Estimated by a model fitted to DFT

- zinc-blende CdTe in F-43m, Si_Cd substitution paired with interstitial F: ML-HSE06 binding energy with the Fermi level at mid-gap 0.81 eV